Formula; Symmetry; System; Theory; Remark; Transition level above valence band (+1/0) [eV]
monoclinic Rb3SrPu2O9; Cm; Rb-on-Sr antisite (Rb_Sr); ML-HSE06 hybrid DFT; further charges may be stable; 0.5
rhombohedral ordered MgSe0.2S0.8; R-3m; Hg at the S position (Hg_S); ML-HSE06 hybrid DFT; further charges may be stable; 1.9
triclinic NaSm(SeO4)2; P-1; O vacancy (V_O); ML-r2SCAN with HSE06 band edges; "further charges may be stable; 4f levels left out"; 1.5
orthorhombic Cs2Ni3Te4; Fddd; Sr at the Cs position (Sr_Cs); ML-HSE06 hybrid DFT; further charges may be stable; 1.0
orthorhombic beryllium silicate; Pnma; Si self-interstitial (Si_i); ML-r2SCAN with HSE06 band edges; further charges may be stable; 5.3
monoclinic Ca2Ti3O8; C2/m; O self-interstitial (O_i); ML-HSE06 hybrid DFT; further charges may be stable; 1.3
tetragonal tin dioxide; P42/mmc; O self-interstitial (O_i); ML-r2SCAN with HSE06 band edges; further charges may be stable; 0.8
tetragonal bismuth vanadate; I41/a; Cr at the vanadium position (Cr_V); ML-r2SCAN with HSE06 band edges; further charges may be stable; 1.8
tetragonal Ag2CdGeS4; I-42m; Al at the Ge position (Al_Ge); ML-HSE06 hybrid DFT; further charges may be stable; 0.0
rhombohedral NaScTe2; R-3m; Na self-interstitial (Na_i); ML-HSE06 hybrid DFT; further charges may be stable; 1.4
monoclinic niobium pentoxide; C2/c; Cl at the O position (Cl_O); ML-r2SCAN with HSE06 band edges; further charges may be stable; 3.6
trigonal Ca2MgO3; P-3m1; O vacancy (V_O); ML-r2SCAN with HSE06 band edges; further charges may be stable; 3.9